# Approximate values from a learned model for possibly hypothetical materials

- a-Hf0.54Zr0.33Si0.13O1.607N0.262: ML-r2SCAN+rVV10 (remark: a learned potential made the glass) formation energy -3.30 eV/atom